Surrogate-model predictions

According to estimated HSE06, a single Au atom replacing Si and the C monovacancy on neighbouring sites in 4H-SiC (remark: shallow levels aren't counted) has a CBM-referenced depth of ε(-1/-2) of 0.44 eV. At the ML-HSE06 level, the nearest-neighbour configuration of one Ga atom in place of a host Ti atom and W substituting for Ti in rutile TiO2 [P42/mnm] (remark: shallow levels aren't counted) shows a location of ε(+2/+1) above the valence band edge of 0.21 eV.